# Properties predicted by machine learning (not calculations)

Within ML-r²SCAN+U, Li2MnHfO4 (P41) is found to have a mean electron mass of 1.07 m_e.

Within ML-r²SCAN+rVV10, HoHCl₂ (#194) is found to have a mean electron mass of 1.51 m_e.